Estimates for ideal, clean interfaces

With ML-predicted r2SCAN+rVV10, we obtain for AgAuF4(112) [I4/mcm] with a BaTe3(100) [P-421m] overlayer a work of separation of 1.05 J/m2.

With ML-predicted r2SCAN+rVV10, we obtain for LaAlO3(110) [Pm-3m] with a HoHg(110) [Pm-3m] overlayer (remark: this method failed a lab check: work of separation) a work of separation of 2.12 J/m2.

With ML-predicted r2SCAN+rVV10, we obtain for MoSe2(0001) [P63/mmc] with a CoGa(110) [Pm-3m] overlayer (remark: this method failed a lab check: work of separation) a work of separation of 0.79 J/m2.

With ML-predicted r2SCAN+rVV10, we obtain for Zr2Se(110) [Pnnm] with an YZn(100) [Pm-3m] overlayer a work of separation of 2.72 J/m2.

Calculations on I4/mmm TiGa3(112) on I41/amd GdVO4(110) with ML-predicted r2SCAN+rVV10 (remark: this method failed a lab check: work of separation) yield a work of separation of 0.96 J/m2.

Calculations on the La(001)–B-terminated W2B(001) interface with ML-predicted r2SCAN+rVV10 (remark: this method has passed no lab check, and failed one on pairs that react) yield a work of separation of 3.09 J/m2.

Calculations on NbPd3(101) [I4/mmm] with an Ir(100) [Fm-3m] overlayer with ML-predicted r2SCAN+rVV10 yield a work of separation of 5.74 J/m2.

Calculations on LaNi2(100) [Fd-3m] with a ZrGe(110) [Pnma] overlayer with ML-predicted r2SCAN+rVV10 yield a work of separation of 2.72 J/m2.

With ML-predicted r2SCAN+rVV10, we obtain for P4/nmm InBi(001) on Pm-3m YbIn(110) a work of separation of 1.04 J/m2.

With ML-predicted r2SCAN+rVV10, we obtain for BaMoO4(101) [I41/a] with a MgCN2(11-20) [R-3m] overlayer a work of separation of 0.81 J/m2.

Calculations on La(111) [Fm-3m] with a LuIr2(111) [Fd-3m] overlayer with ML-predicted r2SCAN+rVV10 yield a work of separation of 3.78 J/m2.

With ML-predicted r2SCAN+rVV10, we obtain for Ga(100) [Cmce] with a Cu3Ge(100) [Pmmn] overlayer a work of separation of 1.82 J/m2.